Estimates, from a fitted model

# ML-estimated band gap [electronvolts]; ML-estimated enthalpy of formation [eV per atom]; ML-estimated thermal conductivity k [W/(m K)]
Ca3Al1.62Sc0.38O5Cl2, 5.99 -3.32 2.62
In0.22Ga0.78N, 2.55 -0.56 32.8
Sn0.07Ge0.93Se, 1.11 -0.28 1.10
KMgSc2InSe6, 1.91 -1.52 1.40
K3SmAs2S7.68O0.32, 2.28 -1.09 0.85
ordered Ba0.5Ca0.5OsSe3, 0.36 -0.95 0.80
Mn0.08Pb0.92S, 0.86 -0.53 1.06
K0.01Ti2.99Ni3Sb4, 0.11 -0.59 4.40